Estimates from a network trained on simulations for known or invented materials (not simulated directly):

interface of SrTiO$_3$ with PbHfO$_3$, (001) orientation, at the in-plane lattice constant of KTaO$_3$ | an ML model of a dielectric-dependent hybrid+SOC (remark: this method failed a lab check) | conduction band lineup (PbHfO$_3$ measured from SrTiO$_3$) 0.15 eV